ML-DFT (r2SCAN) predicts that HfMgLi₂Se₄ in C2, no. 5 has an electron effective mass of 0.51 mₑ. ML-r2SCAN+rVV10 predicts that amorphous germanium-arsenic-tellurium-selenium (43 at.% Ge, 17 at.% As, 16 at.% Te and 24 at.% Se) (remark: a learned potential made the glass) has a tensile modulus of 31.7 GPa. ML-r2SCAN+rVV10 predicts that cubic zinc selenide (110) deposited on tetragonal zirconia (001) (remark: this method failed a lab check) has an interfacial work of separation of 0.48 J/m^2. ML-DFT (r2SCAN) predicts that Sn3Te3Se in P21/m has an elastic shear modulus of 12.3 GPa. ML-DFT (r2SCAN) gives an isolated Nb solute atom in iridium (Ir) in Fm3̄m, no. 225 an impurity solution energy relative to its pure element of -2.17 eV. ML-DFT (r2SCAN) gives Ti3Nb2Al3 in Immm a bulk elastic modulus of 130 GPa. ML-HSE06+D3 predicts that WV₆Se₁₁S₃ in R3, no. 146 has an estimated band gap E_g of 0.67 eV. ML-DFT (r2SCAN) predicts that Ga₆TlCo₅ in P2/m, no. 10 has a ħω_p of 2.99 eV. ML-HSE06 with spin-orbit coupling where it matters, averaged at 300 K, over all directions predicts that SnCa₂ON₂ in P2₁, no. 4 has a direction-averaged hole mass from HSE06 of 2.33 mₑ. ML-DFT (r2SCAN) predicts that CuSrLiO₂ in I4/mmm, no. 139 has an ε_s of 12.3. ML-r2SCAN+rVV10 gives double-layer GeAsSe (remark: this method failed a lab check) a work of adhesion of 0.272 J/m^2. ML-r2SCAN with hybrid band edges predicts that the erbium tantalate/monolayer tungsten disulfide heterojunction (remark: a learned potential made the glass; this method failed a lab check; 4f levels left out) has an electron barrier height of 1.70 eV.